formula, theory, remark, result
Ag₂BaS₂ (101̄1)/CaMg₂As₂ (101̄1), ML-r²SCAN+rVV10 with HSE06 band edges, -, VBO (Ag₂BaS₂ − CaMg₂As₂) -0.92 eV
SiO₂ (101) (P4₁2₁2)/BaSiF₆ (112̄0), ML-r²SCAN+rVV10 with HSE06 band edges, -, VBO (SiO₂ − BaSiF₆) 1.38 eV
MgF₂ (100)/BaZrO₃ (100), ML-r²SCAN+rVV10 with HSE06 band edges, -, VBO (MgF₂ − BaZrO₃) -3.43 eV
SmSI (0001)/Ag₃PS₄ (010), ML-r²SCAN+rVV10 with HSE06 band edges, 4f levels left out, VBO (SmSI − Ag₃PS₄) -0.72 eV
cubic CdS (100)/BaMoO₄ (001), ML-r²SCAN+rVV10 with HSE06 band edges, -, VBO (CdS − BaMoO₄) 2.51 eV
P41212 TeO2(110) on Cmc21 K2S3(110), ML-r²SCAN+rVV10 with HSE06 band edges, -, VBO (TeO₂ − K₂S₃) -1.54 eV
c-BN (110)/Ca₄Sb₂O (001), ML-r²SCAN+rVV10 with HSE06 band edges, -, VBO (BN − Ca₄Sb₂O) -3.74 eV
cubic ZrO₂ (110)/CeO₂ (110), ML-r²SCAN+rVV10 with HSE06 band edges, -, VBO (ZrO₂ − CeO₂) 0.42 eV